Estimated by a model fitted to DFT

| crystal | method | remark | work of separation [J/m²] |
|---|---|---|---|
| Pm-3m LiTl(110) on P-3m1 CaMg2Sb2(10-11) | estimated r2SCAN+rVV10 | this method failed a lab check: work of separation | 0.7 |